Formula & Functional & Remark & Schottky barrier height for electrons [eV] \\
\hline
MnTe(10-12) (P6$_3$/mmc) with a Ta(100) (Im-3m) overlayer & ML-r²SCAN+rVV10 with HSE06 band edges & this method failed a lab check & 0.6 \\
GeSe(100) (Pnma) with a LuPd(100) (Pm-3m) overlayer & ML-r²SCAN+rVV10 with HSE06 band edges & this method failed a lab check & 0.3 \\
AgCd$_2$GaS$_4$(100) (Pmn2$_1$) with a Ni$_2$Si(001) (Pnma) overlayer & ML-r²SCAN+rVV10 with HSE06 band edges & this method failed a lab check & 0.6 \\
P(010) (Cmce) with a LaNi$_2$(111) (Fd-3m) overlayer & ML-r²SCAN+rVV10 with HSE06 band edges & this method failed a lab check & 0.2 \\
Pm-3n Nb3Pt(110) on P63mc BeO(10-10) & ML-r²SCAN+rVV10 with HSE06 band edges & this method failed a lab check & 4.7 \\
Fm-3m Co2MnSi(211) on Pm-3m KZnF3(110) & ML-r²SCAN+rVV10 with HSE06 band edges & this method failed a lab check & 1.8 \\
C2/m TaTe2(20-1) on Fm-3m MgO(100) & ML-r²SCAN+rVV10 with HSE06 band edges & this method failed a lab check & 5.0 \\
TeO$_2$(101) (P4$_1$2$_1$2) with a Ru$_4$Si$_3$(001) (Pnma) overlayer & ML-r²SCAN+rVV10 with HSE06 band edges & this method failed a lab check & 1.7 \\
CaNb$_2$O$_6$(100) (Pbcn) with a Fe(110) (Im-3m) overlayer & ML-r²SCAN+rVV10 with HSE06 band edges & this method failed a lab check & 1.8 \\
Si$_3$Ge(112) (P-4m2) [diamond structure (110)] with a Cu(111) (Fm-3m) overlayer & ML-r²SCAN+rVV10 with HSE06 band edges & this method failed a lab check & 0.5 \\
MnO$_2$(110) (P4$_2$/mnm) with a NiSi(001) (Pnma) overlayer & ML-r²SCAN+rVV10 with HSE06 band edges & this method failed a lab check & 0.2 \\
AuI(001) (P4$_2$/ncm) with a LaB$_6$(111) (Pm-3m) overlayer & ML-r²SCAN+rVV10 with HSE06 band edges & this method failed a lab check & 1.0 \\
ZnGeAs$_2$(110) (I-42d) with a Na(110) (Im-3m) overlayer & ML-r²SCAN+rVV10 with HSE06 band edges & this method failed a lab check & 0.5 \\
P63/mmc Cd(0001) on P21/c Ba2TiO4(10-1) & ML-r²SCAN+rVV10 with HSE06 band edges & this method failed a lab check & 2.1 \\
BaZrN$_2$(001) (P4/nmm) with a Ti(10-10) (P6$_3$/mmc) overlayer & ML-r²SCAN+rVV10 with HSE06 band edges & this method failed a lab check & -0.1 \\
RbPrO$_2$(0001) (R-3m) with a TiAl$_3$(112) (I4/mmm) overlayer & ML-r²SCAN+rVV10 with HSE06 band edges & this method failed a lab check; 4f levels left out & 4.1 \\
CaMoO$_4$(001) (I4$_1$/a) with a CoSi$_2$(110) (Fm-3m) overlayer & ML-r²SCAN+rVV10 with HSE06 band edges & this method failed a lab check & 0.6 \\
Bi$_2$S$_3$(100) (Pnma) with a Nb(110) (Im-3m) overlayer & ML-r²SCAN+rVV10 with HSE06 band edges & this method failed a lab check & 0.1 \\
MgS(100) (Fm-3m) with a CoSn$_2$(101) (I4/mcm) overlayer, lattice match 2 & ML-r²SCAN+rVV10 with HSE06 band edges & this method failed a lab check & 1.9 \\
InP(110) (F-43m) with a Pd$_2$Si(10-10) (P-62m) overlayer & ML-r²SCAN+rVV10 with HSE06 band edges & this method failed a lab check & 0.4 \\
NaTmS$_2$(10-14) (R-3m) with a Nb$_2$GaC(0001) (P6$_3$/mmc) overlayer & ML-r²SCAN+rVV10 with HSE06 band edges & this method failed a lab check; 4f levels left out & 0.3 \\
La$_4$Ti$_3$O$_{12}$(0001) (R-3) with a Sb(0001) (R-3m) overlayer & ML-r²SCAN+rVV10 with HSE06 band edges & this method failed a lab check & 2.4 \\
CdSnP$_2$(110) (I-42d) with a Cu(111) (Fm-3m) overlayer & ML-r²SCAN+rVV10 with HSE06 band edges & this method failed a lab check & 0.2 \\
C2/m TaTe2(20-1) on Fm-3m RbBr(100) & ML-r²SCAN+rVV10 with HSE06 band edges & this method failed a lab check & 3.7 \\
Mg$_4$Nb$_2$O$_9$(0001) (P-3c1) with a ZrGe$_2$(021) (Cmcm) overlayer & ML-r²SCAN+rVV10 with HSE06 band edges & this method failed a lab check & 2.3 \\
OsAl$_2$(101) (I4/mmm) with a Ni$_3$S$_2$(10-11) (R32) overlayer & ML-r²SCAN+rVV10 with HSE06 band edges & this method failed a lab check & 0.9 \\
LaFeO$_3$(100) (Pnma) with a NbPd$_3$(001) (I4/mmm) overlayer & ML-r²SCAN+rVV10 with HSE06 band edges & this method failed a lab check & 1.0 \\
CsAu(110) (Pm-3m) with a Ta(100) (Im-3m) overlayer & ML-r²SCAN+rVV10 with HSE06 band edges & this method failed a lab check & 0.0 \\
CaSe(100) (Fm-3m) with a Ti$_5$Te$_4$(110) (I4/m) overlayer & ML-r²SCAN+rVV10 with HSE06 band edges & this method failed a lab check & 1.0 \\
HfSe$_3$(001) (P2$_1$/m) with a NbGa$_3$(001) (I4/mmm) overlayer & ML-r²SCAN+rVV10 with HSE06 band edges & this method failed a lab check & 0.1 \\
P4/mmm TiAlN2(001) [rock salt (100)] on Pnma NdScO3(100) & ML-r²SCAN+rVV10 with HSE06 band edges & this method failed a lab check; 4f levels left out & 1.4 \\
P6222 NbGe2(0001) on Fm-3m CeO2(111) & ML-r²SCAN+rVV10 with HSE06 band edges & this method failed a lab check & 0.8 \\